# Output of a DFT surrogate (not simulated directly)

Calculations on triclinic B44F26 (P-1, No. 2) with ML-r2SCAN+rVV10 yield a DOS effective mass md* of the conduction band of 3.3 m_0.
With ML-DFT-r2SCAN, we obtain for monoclinic Fe3Te18Mo2Os3W (Cm, No. 8) a refraction index of 4.27.